Estimates, from a fitted model

Columns: ML-estimated lattice constant a [Å]; ML-estimated total thermal conductivity [W m⁻¹ K⁻¹]; ML-estimated enthalpy of formation [eV/at.]; ML-estimated mean atomic volume [Å³]; ML-estimated rigidity [GPa]
V2P5Ir14 [I41/amd], 7.1, 8.0, -0.41, 13.7, 104
ReSrSe3 [Pm-3m], 6.12, 1.14, -1.00, 24, 24.4
Lu0.9Sc0.1Tc2 [Fd-3m], 7.2, 14.1, -0.25, 17.7, 46.6
Dy2TaCrO7 [Fd-3m], 7.9, 2.19, -3.38, 11.9, 99
Nb2BaN2 [I4/mmm], 3.79, 12.6, -1.07, 16.6, 70
ScAlB2O6 [R-3], 4.80, 14.9, -3.22, 8.9, 111
Ti0.05Nb0.95N [Fm-3m], 5.00, 40.6, -1.19, 10.5, 155
HgNa2Ge [F-43m], 7.1, 0.99, -0.23, 23, 13.7
TeCo2Sn [Fm-3m], 5.71, 13.4, -0.13, 16.6, 53
FeTiAlBaO6 [Pm-3m], 5.27, 3.39, -2.95, 11.9, 68
Mn3Cu0.32Ag0.68N0.91 [Pm-3m], 3.98, 9.1, -0.22, 12.8, 80
Sn(Rh3Te4)2 [R-3], 8.6, 7.0, -0.44, 22, 36.6
Au2Pd3 [R-3], 4.29, 77, -0.07, 15.6, 43.7
Fe2TaLuO6 [R3], 5.40, 2.59, -2.65, 11.5, 64
GeMnIn [P63/mmc], 4.28, 6.2, -0.11, 18.2, 33.3
CoMn3B [Pm-3m], 4.16, 13.0, -0.19, 10.7, 103
Ti4Al2Si [Fd-3m], 8.6, 11.5, -0.56, 15.9, 85
Y0.98Tb0.02B5.9 [Pm-3m], 4.14, 41.7, -0.45, 9.8, 79
LuFe1.89Ni0.11Si2 [I4/mmm], 3.82, 10.0, -0.61, 14.7, 72
TlFeC3KO4 [P213], 9.3, 1.84, -1.08, 17.6, 15.5
TbNa3As2 [P-3m1], 4.88, 1.95, -0.88, 23, 27.3
Mn2CdNaF7 [Fd-3m], 8.6, 1.91, -2.81, 13.4, 25.7
Ce2CuS2O2 [P42/nmc], 4.22, 3.07, -2.65, 17.4, 44.6
TaGeS [P4/nmm], 3.50, 14.5, -0.76, 16.6, 93